Estimates for ideal, clean interfaces

compound, functional, remark, W_sep [J m⁻²]
AgMg(110)/Ni₂Si(101) (Co2Si structure), ML-estimated r²SCAN+rVV10, "this method has passed no lab check, and failed one on pairs that react", 2.58
cubic TmAu(111)/hexagonal BaAgP(0001) stack, ML-estimated r²SCAN+rVV10, this method failed a lab check: work of separation, 1.38
hexagonal Pt₂B(0001)/rhombohedral Bi(0001) stack, ML-estimated r²SCAN+rVV10, -, 1.64
trigonal Ti₆O(10-10)/hexagonal BeO(10-10) stack, ML-estimated r²SCAN+rVV10, this method failed a lab check: work of separation, 1.65
Pm-3m ZrRu(111) on Fm-3m HfC(100), ML-estimated r²SCAN+rVV10, -, 3.19
hexagonal SrAgP(0001)/orthorhombic La₃TaO₇(110) stack, ML-estimated r²SCAN+rVV10, -, 2.1
cubic CaTe(100)/hexagonal GaN(10-10) stack, ML-estimated r²SCAN+rVV10, -, 0.72
bcc Nb(110)/rhombohedral IrF₃(10-11) stack, ML-estimated r²SCAN+rVV10, this method failed a lab check: work of separation, 4.5
orthorhombic LaFeO₃(100)/orthorhombic Bi₂SiO₅(110) stack, ML-estimated r²SCAN+rVV10, -, 1.4
hexagonal Al₅C₃N(0001)/zinc-blende AlSb(111)B stack, ML-estimated r²SCAN+rVV10, -, 0.81
monoclinic Ir₄Si₅(001)/cubic PtAl(111) stack, ML-estimated r²SCAN+rVV10, -, 3.88
hexagonal Mg(0001)/tetragonal MnIr(101) stack, ML-estimated r²SCAN+rVV10, -, 2.77
tetragonal Mn₂Au(001)/TaN(10-10) [P-6m2] stack, ML-estimated r²SCAN+rVV10, -, 2.71
Pnma ScAlO3(001) on P2/c YTaO4(010), ML-estimated r²SCAN+rVV10, -, 1.26
P6/mmm YSi2(11-20) on Cmc21 Cs2Se3(110), ML-estimated r²SCAN+rVV10, this method failed a lab check: work of separation, 0.78
cubic Cu₃Au(111)/cubic AlP(111)B stack, ML-estimated r²SCAN+rVV10, this method failed a lab check: work of separation, 1.74